compound; symmetry; system; functional; remark; result
rhombohedral ZnInPTe; R3m; phosphorus interstitial migration, path: the easiest; ML-r2SCAN+rVV10 on a learned potential's paths; -; migration barrier 0.64 eV
cubic ordered Ti₀.₅Hf₀.₅Cu; Fm3̄m; -; ML-PBEsol; -; phonon-limited resistivity at 300 K 47 μΩ cm
hexagonal Ag; P6₃/mmc; Al in dilute solid solution; ML-r2SCAN; -; heat of solution from its element -0.16 eV
Ba4IrAuBr2; P2/m; -; ML-r2SCAN+rVV10; -; energy of formation -1.23 eV/atom
triclinic Pd₃AuZn₃; P1; -; ML-r2SCAN; -; energy of formation -0.45 eV/atom
amorphous B₂O₃-doped Sc₂O₃ (19 mol% B₂O₃); -; -; ML-r2SCAN+rVV10; a learned potential made the glass; density 3.57 g/cm³
CH4LaNaO7P2; P21/c; (111) surface, from the bulk band edges; ML-r2SCAN+rVV10; -; ionization energy 7.04 eV
tetragonal AgCuZnSnTe₄; I4̄; neutral point defect V_Cu, at the Cu-rich extreme; ML-r2SCAN+rVV10; -; defect formation energy 0.21 eV
K(110) on NaCl(001) (rock salt structure); -; -; ML-r2SCAN+rVV10; this method failed a lab check; work of separation 0.19 J/m²
monoclinic ZnN₄H₈Te; P2₁; point defect Nᵢ; ML-r2SCAN with HSE06 band edges; further charges may be stable; transition level above valence band (0/-1) 1.60 eV
Li5Ca2NbS2O5; Pm-3m; (211) surface; ML-r2SCAN+rVV10; -; surface energy 1.02 J/m2
SrNi(VO4)2; C2/m; -; ML-r2SCAN+U; -; mean electron mass 3.7 m_e
a-Bi₂O₃-ZrO₂-SrO (molar ratio 39.9:53.1:7); -; -; ML-r2SCAN+rVV10; a learned potential made the glass; Young's modulus 65 GPa
amorphous Sn79As12Si9 oxide; -; -; ML-r2SCAN; a learned potential made the glass; static dielectric constant 13.2
rhombohedral Ca₂MgZn₁₆; R3m; -; ML-r2SCAN; -; predicted band gap 0.00 eV
Bi6TeO12; R-3; -; ML-r2SCAN; -; electronic permittivity by r2SCAN 5.41